Estimated by a model fitted to DFT

I-42d CdSnP2(110) on R-3m NaInSe2(11-20) by ML-predicted r2SCAN+rVV10 -> interfacial work of separation 0.98 J/m^2